These notes report only estimates from a machine-learned model of what the named methods would give, not calculations or measurements. Some random noise has been added.

For the pair binding energy (neutral defects, positive means attraction) of a nearest-neighbor Hᵢ–Scᵢ pair in diamond (C), ML-estimated HSE06 yields about 4.27 eV.
Method: ML-estimated r2SCAN; property: relaxed separation energy per unit area; structure: Bi (0001) on Mo-terminated SrMoO3 (001) with Cl at 1.17 monolayer coverage trapped beneath the film (remark: not checked against measurements); value: 0.34 J m⁻².
Within the ML-estimated r2SCAN approximation, the interfacial segregation energy (energy at the preferred interface site, taking the semiconductor interior as zero) for the Li_i defect at an interface site in the Ir (fcc)/Si (110) stack (remark: an idealized interface) takes the value -0.78 eV.
As for the Se-Mn pair (Se(Te)–Mn(i)) in zinc telluride (ZnTe), the binding energy of the complex (neutral defects, isolated defects minus complex) with ML-estimated HSE06 comes out at 0.2 eV.
If ML-estimated r2SCAN is used for substitutional Se in the interfacial region of La5Si3 (relaxed from COD 1531377)/Si (100) (remark: an idealized interface), the resulting segregation energy is about -3.80 eV.
The ML-estimated r2SCAN+rVV10 relaxed work of separation (cost per unit area of detaching the film, with the impurity on the more favourable face) for the In (101)/Ta-terminated tungsten carbide-type TaN (0001) junction incorporating 0.86 ML of H (remark: this method has passed no lab check, and failed one on pairs that react) is 1.66 J m⁻².
ML-estimated HSE06 binding energy (positive if they attract) (between neutral defects) for Ge at the Cd position adjacent to a Cr interstitial in zinc-blende cadmium telluride: about 1.54 eV.
[ML-estimated HSE06] The interstitial trapping energy for a monovacancy with three As substituted in its first shell in diamond-cubic Ge (Fd-3m) after capturing an extra Cr atom between lattice sites (remark: all defects neutral) is 2.7 eV.
For a system consisting of the vanadium interstitial complexed with niobium at the beryllium position in wurtzite beryllium oxide, the ML-estimated HSE06 Eb (positive = bound) for neutral defects is 0.26 eV.
Result for Sn on Si's site next to interstitial Mn in zinc-blende SiGe (F-43m, an ordered alloy), ML-estimated HSE06 level, binding energy (positive if bound) for neutral defects: 0.1 eV.
The value we adopt for the ML-estimated HSE06 binding energy for neutral pair from neutral constituents (positive if bound) of the complex formed by a carbon interstitial and a tantalum interstitial in zinc-blende SiGe (ordered alloy phase) is 1.6 eV.
Question: For a defect pair of substitutional tantalum on the germanium site and the silver interstitial (Ta_Ge–Agᵢ) in zinc-blende SiGe (No. 216, ordered mixed crystal), what is the binding energy (neutral pair from neutral constituents, energy cost of separating the pair) in ML-estimated HSE06? Answer: 1.28 eV.
In the ML-estimated HSE06 description of P-site Br complexed with Ga-site Ca (Br_P–Ca_Ga) in zinc-blende GaP, the binding energy (positive if they attract) (between neutral defects) is 2.9 eV.
In this work, the interstitial binding energy (relative to the existing neutral cluster and a distant neutral interstitial, positive if bound) for the defect in diamond-cubic germanium (Fd-3m) made by adding one Ag atom in an interstitial position to a dopant-vacancy complex of composition N3V at the ML-estimated HSE06 level is about 3.2 eV.
